# Predictions of a model fitted to DFT

With ML-DFT (r2SCAN), we obtain for Mo7Mg4As6 (space group Im-3m) a plasma frequency of 2.03 eV.
Calculations on Ag2Hf3Sr (space group C2/m) with ML-DFT (r2SCAN) yield a plasma frequency of 2.49 eV.
Calculations on PtPdNiTa (space group Pmmm) with ML-DFT (r2SCAN) yield a plasma frequency of 4.15 eV.
Calculations on Ag4TeS5 (space group I4/m) with ML-DFT (r2SCAN) yield a plasma frequency of 3.59 eV.
Calculations on Co2La2CaTe2P2 (space group Pm) with ML-r2SCAN+rVV10 yield a plasma frequency of 1.16 eV.
Calculations on HfZr3Ta2Mn6Ge6 (space group P-3m1) with ML-DFT (r2SCAN) yield a plasma frequency of 1.90 eV.
With ML-DFT (r2SCAN), we obtain for Ga3TaLa (space group P63/mmc) a plasma frequency of 3.07 eV.
Calculations on Au2Pd5Ta (space group I4/mmm) with ML-DFT (r2SCAN) yield a plasma frequency of 3.46 eV.
Calculations on Fe4Ga3ReCa2 (space group P1) with ML-DFT (r2SCAN) yield a plasma frequency of 1.89 eV.
With ML-DFT (r2SCAN), we obtain for Au2ScMg2Pr2Sr (space group Fm-3m) a plasma frequency of 2.99 eV.
Calculations on LaMg2Ga2Ge2 (space group P1) with ML-DFT (r2SCAN) yield a plasma frequency of 3.47 eV.
With ML-DFT (r2SCAN), we obtain for SnAu6Ag5 (space group Immm) a plasma frequency of 6.72 eV.
With ML-DFT (r2SCAN), we obtain for Ta2Rh3Zn (space group Pmn21) a plasma frequency of 3.39 eV.
Calculations on ZnZr4C2As (space group Fmm2) with ML-DFT (r2SCAN) yield a plasma frequency of 2.88 eV.
Calculations on La15Zn3In15Fe2 (space group C2/m) with ML-DFT (r2SCAN) yield a plasma frequency of 1.59 eV.
Calculations on Hf3CBi (space group Cm) with ML-DFT (r2SCAN) yield a plasma frequency of 2.84 eV.
With ML-DFT (r2SCAN), we obtain for CaYbCdGe2Rh (space group P-62m) a plasma frequency of 2.94 eV.
Calculations on Ir2HfTi3 (space group P4/mmm) with ML-DFT (r2SCAN) yield a plasma frequency of 3.66 eV.
With ML-DFT (r2SCAN), we obtain for PtFe4Nb (space group F-43m) a plasma frequency of 3.07 eV.
Calculations on HoHf3Zr8Ti4 (space group R-3m) with ML-DFT (r2SCAN) yield a plasma frequency of 2.98 eV.
Calculations on MgTi4Ir (space group F-43m) with ML-DFT (r2SCAN) yield a plasma frequency of 1.78 eV.
Calculations on WSi (space group Pnma) with ML-DFT (r2SCAN) yield a plasma frequency of 3.05 eV.
With ML-r2SCAN+rVV10, from the Fermi surface, we obtain for BiAs (space group Fm-3m) a mean plasma frequency of 1.81 eV.
With ML-DFT (r2SCAN), we obtain for Au2Mg2Ba (space group I4/mmm) a plasma frequency of 4.88 eV.
With ML-DFT (r2SCAN), we obtain for Ni2In2Ho2Eu (space group Pmm2) a plasma frequency of 2.61 eV.
With ML-DFT (r2SCAN), we obtain for PdHfSb2 (space group Pmmn) a plasma frequency of 3.90 eV.
Calculations on MgZn2GaLa2 (space group P-6m2) with ML-DFT (r2SCAN) yield a plasma frequency of 2.92 eV.
With ML-DFT (r2SCAN), we obtain for CuCoSr2 (space group Amm2) a plasma frequency of 1.94 eV.
Calculations on Pt2IrGa3Sr3 (space group P-62m) with ML-DFT (r2SCAN) yield a plasma frequency of 3.69 eV.
Calculations on Re6La4O19 (space group I23) with ML-DFT (r2SCAN) yield a plasma frequency of 0.81 eV.
Calculations on Mg3Y2La3 (space group Immm) with ML-DFT (r2SCAN) yield a plasma frequency of 2.41 eV.
Calculations on Zn2AuMg3 (space group Cmmm) with ML-DFT (r2SCAN) yield a plasma frequency of 7.83 eV.